FeInBa2O5 (P63/mmc, No. 194), O vacancy migration, ion charge: -2, path: the easiest; ML-HSE06 on a learned potential's paths; migration barrier 0.62 eV
AlSc2C (R3m, No. 160); ML-r²SCAN; mean linear thermal expansion at 300 K 9.6 ppm/K
bilayer ZnSeO3(H2O); ML-r²SCAN+rVV10 (remark: this method failed a lab check); work of separation 0.267 J/m²
(20-21) FeMn2As3 surface (P-3m1, No. 164); ML-r²SCAN; work function 4.73 eV
SnZrHfO6 (P-1, No. 2), neutral Hf monovacancy (VHf), Hf-rich; ML-r²SCAN; formation energy 16.49 eV
Ba23Sr8CaO32 (P4/mmm); ML-r²SCAN and HSE06; static dielectric constant 49.9
AlZnFe6 (Amm2, No. 38); ML-r²SCAN; resistivity at 300 K 17.3 μΩ cm
Y3Al5O12 (Ia-3d), at 300 K; ML-r²SCAN; isotopically pure lattice thermal conductivity 10.4 W/(m K)
HgMg3Te4 (I-42m), (102) surface; an ML model of the study of adsorption in HSE06+D4 (starting from r²SCAN+rVV10's structures); adsorption energy of O by HSE06+D4 0.88 eV
Tc3Mg on top of SiO2; ML-r²SCAN (remark: a learned potential made the glass); unrelaxed work of separation 1.45 J/m²
GeC (P3m1); ML-r²SCAN; static dielectric constant 10.6
Tl2Ag2HgZn3As4O12 (C2), (10-1) surface; ML-r²SCAN; ionization potential 5.70 eV
BePd5Hf (P4/mmm, No. 123); ML-r²SCAN; estimated band gap 0.00 eV
Fe2Zn33NbHf3 (C2/m, No. 12); ML-r²SCAN; estimated band gap 0.00 eV
Os(0001)/Mg-terminated KMgF3(001); ML-r²SCAN+rVV10 (remark: this method failed a lab check); work of separation 0.56 J/m²
PtPd2Ta (Amm2, No. 38); ML-r²SCAN; estimated band gap 0.00 eV
BaSb2O4 (P31m, No. 157); ML-r²SCAN; electron effective mass 1.04 m_e
cotunnite SrF2; ML-r²SCAN; mean lattice thermal conductivity with one isotope of each element at 300 K by the Boltzmann equation in r2SCAN 2.59 W/(m K)
Al7ScP8 (P3m1, No. 156), 300 K; ML-r²SCAN; isotopically pure lattice thermal conductivity 39 W/(m K)
Pb4O8BP (P21/c, No. 14), temperature: 300; ML-r²SCAN; mean lattice thermal conductivity with one isotope of each element at 300 K by the Boltzmann equation in r2SCAN 0.68 W/(m K)
amorphous Ge0.51Ti0.49O1.357N0.429; an ML model of a learned potential; density 4.09 g/cm³
HgPt5P (P4/mmm, No. 123); ML-PBEsol + SOC; resistivity at 300 K 23.4 μΩ cm
HfRb2GeO5 (Cmcm, No. 63), Rb-on-Hf antisite (RbHf); ML-HSE06 (remark: further charges may be stable); transition level above valence band (0/-1) 1.32 eV
ZrNbIn4 (C2/m); ML-r²SCAN; bulk modulus 94 GPa
SnHo3Y4Te9 (C2, No. 5); ML-r²SCAN; shear modulus 25.9 GPa
Al3Pd on top of HfO2, with 4.5 O/nm² at the interface; ML-r²SCAN (remark: a learned potential made the glass; this method failed a lab check); effective work function 3.51 eV
interface of YAlxIn1−xO3 (x = 0.25) with KxNa1−xSbO3 (x = 0.5), coherently strained to (001)-oriented Na0.5Ag0.5NbO3; an ML model of a dielectric-dependent hybrid + SOC (remark: this method failed a lab check); hole barrier from the first layer into the second 0.74 eV
Pt3Sn(111) on MgO(110) (rock salt structure); ML-r²SCAN+rVV10 with HSE06 band edges; electron barrier 3.46 eV
Sb3Ti on top of SiO2; ML-r²SCAN (remark: a learned potential made the glass); unrelaxed work of separation 0.08 J/m²
a-SiO2/a-HfO2 heterostructure with a ternary oxide interlayer of 75 cation% B and 25 cation% In; ML-r²SCAN (remark: a learned potential made the glass; this method failed a lab check; the HfO2 is largely crystalline); threshold shift -0.127 V
In0.125Ga0.875As/GaAs0.8125Sb0.1875 on Al0.125Ga0.875P(110); ML-HSE06 + SOC (remark: this method failed a lab check); electron barrier from the first layer into the second 0.01 eV
Cu(001)/CeO2(111); ML-r²SCAN+rVV10 (remark: this method failed a lab check); work of separation 1.39 J/m²